| compound | symmetry | case | theory | remark | transition level above valence band (0/-1) [eV] |
|---|---|---|---|---|---|
| VBiO4 | No. 141 | silicon incorporated on the vanadium sublattice | ML-r²SCAN with HSE06 band edges | further charges may be stable | 0.50 |